Calculated results with some random noise added

wurtzite GaN [No. 186], H–Al defect pair (Hᵢ–Al_{Ga})
functional: approximate HSE06 hybrid DFT
binding energy (positive if they attract) (Fermi level at mid-gap): -0.14 eV

c-Si, P–B defect pair (PSi–BSi)
functional: approximate HSE06 hybrid DFT
binding energy (positive if they attract) (B_Si(-1) + P_Si(+1) → B_Si–P_Si(0)): 0.1 eV

θ-Al₂O₃ [No. 12], N–N defect pair (NO–NO)
functional: approximate HSE06 hybrid DFT
binding energy (positive if they attract) (N_O(0) + N_O(0) → N_O–N_O(0)): 1.77 eV

monoclinic HfZrO₄ [No. 7], Ta–Al defect pair (TaHf–AlHf), compositionally ordered alloy
functional: approximate HSE06 hybrid DFT
binding energy (positive if they attract) (Al_Hf(-1) + Ta_Hf(+1) → Al_Hf–Ta_Hf(0)): 0.62 eV

monoclinic HfO₂, S–Nb defect pair (SO–NbHf)
functional: approximate HSE06 hybrid DFT
remark: Nb_Hf–S_O(+7) may not be converged; the host may rearrange around S_O(+6); S_O(+6) may not be converged; a level of Nb_Hf–S_O may be missing
binding energy (positive if they attract) (Nb_Hf(+1) + S_O(+6) → Nb_Hf–S_O(+7)): -1.42 eV

alpha-quartz SiO₂ [No. 154], Na–Ga defect pair (Naᵢ–Ga_{Si})
functional: approximate HSE06 hybrid DFT
remark: the host may rearrange around Ga_Si–Na_i(-2); Ga_Si–Na_i(-2) may not be converged; some electrons of Ga_Si–Na_i(-2) may be the host's own; the host may rearrange around Na_i(-1)
binding energy (positive if they attract) (Ga_Si(-1) + Na_i(-1) → Ga_Si–Na_i(-2)): 0.33 eV

zinc-blende SiC, O–N defect pair (OC–NC)
functional: approximate HSE06 hybrid DFT
binding energy (positive if they attract) (Fermi level at mid-gap): -0.8 eV

fluorite CaF₂, vacancy–O defect pair (VF–OF)
functional: approximate HSE06 hybrid DFT
binding energy (positive if they attract) (between neutral defects): 3.99 eV